Surrogate-model predictions

4H-SiC (P63mc), Sc on Si's site next to interstitial Na by surrogate HSE06 => complex binding energy (Sc_Si^{0} + Na_i^{+1} -> (Sc_Si–Na_i)^{+1}, isolated defects minus complex) 0.46 eV
α-alumina, boron-tin pair (B_Al–Sn_Al) by ML-HSE06 => complex binding energy (B_Al^{-2} + Sn_Al^{-1} -> (B_Al–Sn_Al)^{-3}, isolated defects minus complex) 0.86 eV
monoclinic hafnium oxide, scandium-sodium pair (Sc_Hf–Na_i) by ML-predicted HSE06 => complex binding energy (Sc_Hf^{-1} + Na_i^{0} -> (Sc_Hf–Na_i)^{-1}, isolated defects minus complex) 0.35 eV
gallium arsenide, arsenic-site phosphorus complexed with the vanadium interstitial by ML-HSE06 => complex binding energy (Fermi level in the middle of the gap, isolated defects minus complex) 0.18 eV